Output of a DFT surrogate for possibly hypothetical materials:

Mg9AlGaSn in P-1, No. 2 / ML-DFT (r2SCAN) / hyperbolic bandwidth: 0.000 eV
Y4Mg6Zn12Cu7Ag2 in Pmmn, No. 59 / ML-DFT (r2SCAN) / hyperbolic bandwidth: 0.000 eV
VZnSn in P63/mmc / ML-DFT (r2SCAN) / hyperbolic bandwidth: 0.000 eV
Ag2CuSn4 in C2/m, No. 12 / ML-DFT (r2SCAN) / hyperbolic bandwidth: 0.000 eV
Y3Cd7Ni4 in C2/m / ML-DFT (r2SCAN) / hyperbolic bandwidth: 0.000 eV
Cu3Mn in P63/mmc, No. 194 / ML-DFT (r2SCAN) / hyperbolic bandwidth: 0.000 eV
Y3Ni7Ge4 in C2/m / ML-DFT (r2SCAN) / hyperbolic bandwidth: 0.000 eV
Sr4Pt7Rh2Au3 in I4mm, No. 107 / ML-DFT (r2SCAN) / hyperbolic bandwidth: 0.000 eV